## Li3BO3 in P21/c, Cr on Li's site
ML-HSE06 results
remark: further charges may be stable
(0/−1) level relative to the valence band maximum: 6.09 eV

## orthorhombic Ge2SeS in #26, antimony atom occupying a germanium lattice site
ML-r²SCAN+rVV10 with HSE06 band edges results
remark: further charges may be stable
(0/−1) level relative to the valence band maximum: 1.17 eV

## Cu3PS4 in Pmn21, Ni on Cu's site
ML-r²SCAN with HSE06 band edges results
remark: further charges may be stable
(0/−1) level relative to the valence band maximum: 1.62 eV

## Mg2SO in Cm, S vacancy
ML-DD-RSH-CAM results
remark: further charges may be stable
(0/−1) level relative to the valence band maximum: 5.36 eV

## orthorhombic CdZn4Te4Se in #44, nitrogen atom occupying a selenium lattice site
ML-HSE06 results
remark: further charges may be stable
(0/−1) level relative to the valence band maximum: 0.03 eV

## monoclinic BaSe2 in #15, iodine atom occupying a selenium lattice site
ML-HSE06 results
remark: further charges may be stable
(0/−1) level relative to the valence band maximum: 1.17 eV

## orthorhombic Cu2MgSnS4 in #31, iron atom occupying a tin lattice site
ML-r²SCAN with HSE06 band edges results
remark: further charges may be stable
(0/−1) level relative to the valence band maximum: 0.56 eV

## BaGe7Te8 in R3m, N on Te's site
ML-HSE06 results
remark: further charges may be stable
(0/−1) level relative to the valence band maximum: 0.00 eV

## monoclinic Cs4TeS5 in #11, antisite cesium on the sulfur sublattice
ML-HSE06 results
remark: further charges may be stable
(0/−1) level relative to the valence band maximum: 1.46 eV

## trigonal InSnTe3 in #162, nitrogen atom occupying a tellurium lattice site
ML-r²SCAN+rVV10 with HSE06 band edges results
remark: further charges may be stable
(0/−1) level relative to the valence band maximum: 0.08 eV

## monoclinic GeSe2 in #14, nickel atom occupying a germanium lattice site
ML-HSE06 results
remark: further charges may be stable
(0/−1) level relative to the valence band maximum: 0.77 eV

## monoclinic Li3TaO4 in #15, manganese atom occupying a lithium lattice site
ML-r²SCAN with HSE06 band edges results
remark: further charges may be stable
(0/−1) level relative to the valence band maximum: 5.40 eV

## cubic Ga3AlAs4 in #215, magnesium atom occupying an aluminum lattice site
ML-HSE06 results
remark: further charges may be stable
(0/−1) level relative to the valence band maximum: 0.04 eV

## MgZnO2 in R-3m, Cu on Mg's site
ML-r²SCAN with HSE06 band edges results
remark: further charges may be stable
(0/−1) level relative to the valence band maximum: 3.20 eV

## monoclinic ZrGe2O6 in #15, nickel atom occupying a zirconium lattice site
ML-HSE06 results
remark: further charges may be stable
(0/−1) level relative to the valence band maximum: 1.56 eV

## tetragonal DyBi2O4I in #123, selenium atom occupying an iodine lattice site
ML-r²SCAN with HSE06 band edges results
remark: further charges may be stable; 4f levels left out
(0/−1) level relative to the valence band maximum: 0.85 eV